Output of a DFT surrogate for known or invented materials (not calculations):

We ran ML-r²SCAN+rVV10 on a Fm-3m LiI(100)/F-43m SiGe(110) stack (remark: this method failed a lab check) and found that its work of separation W_sep is 0.4 J m⁻².